Surrogate-model predictions

We ran estimated HSE06 on the first-neighbour pair formed by one P atom in place of a host C atom and a single C vacancy in 4H-SiC and found that its energy released by the reaction P_C(+1) + v_C(+2) → P_C–v_C(+3) is -0.5 eV.

We ran surrogate HSE06 on the first-neighbour pair formed by I substituting for Te and substitutional I on the Te site in zinc-blende CdTe (space group F-43m) and found that its equilibrium binding energy at the valence band's top is -0.21 eV.

We ran ML-HSE06 on B on C's site next to interstitial F in diamond and found that its binding energy (positive if they attract) (Fermi level at the valence band's top) is 0.28 eV.

When a single P atom replacing O paired with substitutional W on the Hf site at nearest-neighbour distance in HfSiO4 (space group I41/amd) is calculated with ML-predicted HSE06, the pair binding energy at total charge -2 is 0.83 eV.